Machine-learning estimates for materials that may not exist (not first-principles results):

Compound & Space group & Theory & ω$_{p}$ [eV] \\
\hline
trigonal Nb$_{2}$GaSi$_{3}$Ir & P$\bar{3}$m1, trigonal & ML-DFT-r2SCAN & 3.29 \\
monoclinic BaSr$_{2}$BiO$_{6}$ & P2$_{1}$/c, monoclinic & ML-DFT-r2SCAN & 0.45 \\
Mg3Zn2Ni5Ge5Ir5 & F-43m & ML-DFT-r2SCAN & 3.88 \\
trigonal LaSi$_{2}$InGa$_{2}$ & P$\bar{3}$m1, trigonal & ML-DFT-r2SCAN & 5.34 \\
trigonal LaScPt$_{2}$Ga$_{2}$ & P$\bar{3}$m1, trigonal & ML-DFT-r2SCAN & 4.39 \\
Hf4Mo4C7N & P63mc & ML-DFT-r2SCAN & 2.18 \\
Ba2HfTa3Al3Pd & R32 & ML-DFT-r2SCAN & 2.39 \\
trigonal La$_{10}$Hf$_{3}$Ni$_{15}$Ir$_{4}$Ru$_{3}$ & P31m, trigonal & ML-DFT-r2SCAN & 1.83 \\
tetragonal Ca$_{24}$Ag$_{7}$Sn$_{2}$Rh$_{5}$ & P4/mmm, tetragonal & ML-DFT-r2SCAN & 2.06 \\
tetragonal Ti$_{2}$Zn$_{2}$Al & P4/m, tetragonal & ML-DFT-r2SCAN & 2.88 \\
hexagonal Ba$_{3}$Rh$_{2}$ZrO$_{9}$ & P6$_{3}$/mmc, hexagonal & ML-DFT-r2SCAN & 0.78 \\
orthorhombic BaAg$_{2}$InGe & Imm2, orthorhombic & ML-DFT-r2SCAN & 4.08 \\
rhombohedral Li$_{2}$Rh$_{3}$Ga$_{5}$ & R$\bar{3}$m, rhombohedral & ML-DFT-r2SCAN & 5.34 \\
orthorhombic YMg$_{3}$Zn$_{2}$Ga$_{3}$ & Pmna, orthorhombic & ML-DFT-r2SCAN & 4.20 \\
hexagonal Sc$_{5}$Cd$_{4}$ & P6$_{3}$/mcm, hexagonal & ML-DFT-r2SCAN & 2.19 \\
YPt5Al2 & I4/mmm & ML-DFT-r2SCAN & 4.12 \\